Machine-learning estimates, not calculations

2H-AlN, oxygen interstitial defect complexed with a gallium-for-aluminum substitution | surrogate HSE06 hybrid DFT (remark: shallow levels aren't counted) | transition level above valence band (+1/0) 0.5 eV
polar orthorhombic HfO$_2$ [Pca2$_1$, No. 29], interstitial silver diffusion, q = +2 | ML-predicted HSE06 hybrid DFT | migration barrier 1.76 eV
wurtzite GaN [P6$_3$mc, No. 186], interstitial cobalt diffusion, q = +3 | ML-estimated r2SCAN meta-GGA | migration barrier 1.87 eV
Al2O3 [R-3c], P migration by the interstitial mechanism, corundum, charge +1 | ML-predicted r2SCAN meta-GGA | migration barrier 2.06 eV